Estimated by a model fitted to DFT

rhombohedral perovskite lanthanum aluminium oxide, (Sc_Al + Ba_Al) complex; ML-predicted HSE; binding energy (positive if they attract) (Ba_Al(+2) + Sc_Al(0) → Ba_Al–Sc_Al(+2)): 0.11 eV
elemental silicon, (K_i + Cu_i) complex; ML-HSE; binding energy (positive if they attract) (Cu_i(0) + K_i(+1) + e⁻ → Cu_i–K_i(0)): 0.33 eV
zinc-blende InP [F-43m], Mn on In's site next to P on In's site; surrogate HSE; binding energy (positive if they attract) (Mn_In(-1) + P_In(+2) → Mn_In–P_In(+1)): 0.71 eV
alpha-Al2O3 [R-3c], interstitial Mn next to interstitial O; estimated HSE; binding energy (positive if they attract) (between neutral defects): 3.23 eV